Estimated by a model fitted to DFT

m-hafnium oxide, Li in an interstitial position complexed with Li in an interstitial position | ML-HSE06 | binding energy (Fermi energy at mid-gap, energy cost of separating the pair) -0.1 eV